Estimates for ideal, clean interfaces

Task: estimate the estimated r2SCAN+rVV10 result for CdCl2(0001) (R-3m) grown on RbTmO2(0001) (R-3m).
Answer: ideal work of separation 0.22 J/m^2

Task: estimate the estimated r2SCAN+rVV10 result for NbSi2(10-10) (P6_222) grown on HfSe3(001) (P2_1/m) (remark: this method failed a lab check: work of separation).
Answer: ideal work of separation 1.36 J/m^2

Task: estimate the estimated r2SCAN+rVV10 result for NbIr3(110) (Pm-3m) grown on MoP(0001) (P-6m2).
Answer: ideal work of separation 5.52 J/m^2

Task: estimate the estimated r2SCAN+rVV10 result for ZrRu(110) (Pm-3m) grown on BAs(110) (F-43m) (remark: this method failed a lab check: work of separation).
Answer: ideal work of separation 3.55 J/m^2

Q: What does estimated r2SCAN+rVV10 give for Re(10-10) (P6_3/mmc) grown on CrB4(100) (Pnnm)?
A: The ideal work of separation is 5.61 J/m^2.

Task: estimate the estimated r2SCAN+rVV10 result for MgSb2O6(101) (P4_2/mnm) grown on Ag4SiO4(110) (P4_2/n).
Answer: ideal work of separation 1.41 J/m^2

Q: What does estimated r2SCAN+rVV10 give for Cu3Ge(001) (Pmmn) grown on Pd7Se2(001) (P2_1/c)?
A: The ideal work of separation is 2.52 J/m^2.

Q: What does estimated r2SCAN+rVV10 give for Ti5Si3(0001) (P6_3/mcm) grown on Cu(110) (Fm-3m)?
A: The ideal work of separation is 3.74 J/m^2.

Task: estimate the estimated r2SCAN+rVV10 result for Mg2Si(110) (Fm-3m) grown on CaCl2(110) (Pnnm).
Answer: ideal work of separation 0.48 J/m^2

Q: What does estimated r2SCAN+rVV10 give for Pd3B(001) (Pnma) grown on YSi2(001) (I4_1/amd)?
A: The ideal work of separation is 3.2 J/m^2.

Task: estimate the estimated r2SCAN+rVV10 result for Ta5Si3(110) (I4/mcm) grown on Sn(110) (I4_1/amd).
Answer: ideal work of separation 2.95 J/m^2

Q: What does estimated r2SCAN+rVV10 give for FeCo(110) (Pm-3m) grown on NbRu(110) (P4/mmm)?
A: The ideal work of separation is 4.85 J/m^2.

Task: estimate the estimated r2SCAN+rVV10 result for ZrMo2(110) (Fd-3m) grown on Rh(111) (Fm-3m).
Answer: ideal work of separation 5.38 J/m^2

Task: estimate the estimated r2SCAN+rVV10 result for Hf(0001) (P6_3/mmc) grown on Au(110) (Fm-3m).
Answer: ideal work of separation 4.12 J/m^2

Q: What does estimated r2SCAN+rVV10 give for TiTe2(0001) (P-3m1) grown on SrGa2Te4(110) (Cccm) (remark: this method failed a lab check: work of separation)?
A: The ideal work of separation is 0.24 J/m^2.

Q: What does estimated r2SCAN+rVV10 give for CoSi(100) (P2_13) grown on Ba2PbO4(001) (I4/mmm) (remark: this method failed a lab check: work of separation)?
A: The ideal work of separation is 2.34 J/m^2.

Task: estimate the estimated r2SCAN+rVV10 result for I4/m Zr5Te4(110) on Im-3m K(110).
Answer: ideal work of separation 0.51 J/m^2

Q: What does estimated r2SCAN+rVV10 give for Pm-3n Mo3Ge(100) on Fm-3m LaMg3(100)?
A: The ideal work of separation is 2.56 J/m^2.

Task: estimate the estimated r2SCAN+rVV10 result for ScPtSb(110) (F-43m) grown on ZrSe3(001) (P2_1/m).
Answer: ideal work of separation 1 J/m^2

Task: estimate the estimated r2SCAN+rVV10 result for the La(001)–MgCO3(10−14) interface (remark: this method failed a lab check: a work of adhesion's change between two substrates).
Answer: ideal work of separation 0.61 J/m^2

Q: What does estimated r2SCAN+rVV10 give for HoTl(110) (Pm-3m) grown on Ta2C(01-11) (P-3m1)?
A: The ideal work of separation is 2.71 J/m^2.

Task: estimate the estimated r2SCAN+rVV10 result for P63/mmc Hf(10-10) on P21/c MoO2(010).
Answer: ideal work of separation 4.31 J/m^2

Task: estimate the estimated r2SCAN+rVV10 result for In(001) (I4/mmm) grown on HoN(100) (Fm-3m) (remark: this method failed a lab check: work of separation).
Answer: ideal work of separation 1.23 J/m^2

Task: estimate the estimated r2SCAN+rVV10 result for P63/mmc V2GaC(0001) on I-42m Zr3GeO8(101) (remark: this method failed a lab check: work of separation).
Answer: ideal work of separation 2.9 J/m^2